# Approximate values from a learned model for known or invented materials (not calculations)

ML-DFT (r2SCAN) predicts that CaNiSn (space group Pnma) has an intraband plasma frequency of 3.37 eV.
ML-DFT (r2SCAN) gives CuZn4S5 (space group P3m1) an intraband plasma frequency of 2.09 eV.
ML-DFT (r2SCAN) predicts that CCo2GeSnY2 (space group Cm, #8) has an intraband plasma frequency of 2.74 eV.
ML-DFT (r2SCAN) predicts that ordered Ga0.8Al0.2 (space group R-3, #148) has an intraband plasma frequency of 9.16 eV.
ML-DFT (r2SCAN) predicts that BaCuSi (space group P63/mmc, #194) has an intraband plasma frequency of 4.31 eV.
ML-DFT (r2SCAN) gives GeSiY (space group Cmcm, #63) an intraband plasma frequency of 5.46 eV.
ML-DFT (r2SCAN) gives Ca2Hf3In5Sc3Ta2Zn5 (space group I-4m2, #119) an intraband plasma frequency of 2.16 eV.
ML-r2SCAN+rVV10 predicts that Ti6Nb3SbSe19 (space group Pccm) has an intraband plasma frequency of 1.57 eV.
ML-DFT (r2SCAN) predicts that Au3Cu16Ir2Mn3Te4 (space group Fmm2, #42) has an intraband plasma frequency of 2.63 eV.
ML-DFT (r2SCAN) gives Ag3Y5 (space group I4/mcm, #140) an intraband plasma frequency of 1.98 eV.
ML-DFT (r2SCAN) predicts that Ag3Ga3Mg2 (space group P3, #143) has an intraband plasma frequency of 5.61 eV.
ML-DFT (r2SCAN) predicts that Ca3Cu5N8YZn4 (space group C2/m, #12) has an intraband plasma frequency of 2.25 eV.